## Ga(010) on Li-ended LiAlO2(101) (γ-LiAlO2 structure)
ML-r²SCAN+rVV10 with HSE06 band edges results
electron barrier: 2.69 eV

## Si$_{11}$C$_{13}$ [No. 185]
ML-DFT-r2SCAN results
electron effective mass: 0.48 m_e

## Hf3Ti2GeO12 [P321], interstitial Hf, in the growth that favours it most
ML-r²SCAN with HSE06 band edges results
remark: further charges may be stable
formation energy with Fermi level in mid gap: 1.64 eV

## monolayer SnSe on As(01-12)
ML-r²SCAN+rVV10 with HSE06 band edges results
remark: this method failed a lab check
electron barrier: 1.02 eV

## Li$_{2}$MgHfTa$_{2}$W$_{3}$O$_{18}$ [No. 143]
ML-DFT-r2SCAN results
static dielectric constant: 29.4

## CaZrO3 [Pnma]
ML-HSE06, on the structure from r²SCANh results
electronic permittivity in HSE06: 4.02

## amorphous Sb20P15Se50Te15
ML-r²SCAN with HSE06's shift results
remark: a learned potential made the glass; this method failed a lab check
estimated Tauc gap: 1.16 eV

## two-layer Lu$_{2}$S$_{3}$
ML-r²SCAN+rVV10 results
remark: this method failed a lab check
work of separation: 0.305 J/m²

## Fe$_{4}$N(110)/Gd$_{2}$O$_{3}$(110) contact
ML-r²SCAN+rVV10 with HSE06 band edges results
remark: this method failed a lab check; 4f levels left out
electron barrier: 1.61 eV

## ordered Sc$_{0.5}$Al$_{0.5}$N [No. 26], nitrogen vacancy (VN)
ML-r²SCAN with HSE06 band edges results
remark: further charges may be stable
transition level above valence band (+1/0): 2.92 eV

## Ca$_{5}$Y$_{5}$Ti$_{2}$Te$_{3}$Se$_{5}$ [No. 160]
ML-r²SCAN+rVV10 results
shear modulus: 37.3 GPa

## a-SiO$_{2}$/(Ba,La)O$_{x}$/a-HfO$_{2}$ (Ba:La = 50:50 in the interlayer)
ML-DFT-r2SCAN results
remark: a learned potential made the glass; this method failed a lab check; the HfO2 is largely crystalline
threshold shift: -1.063 V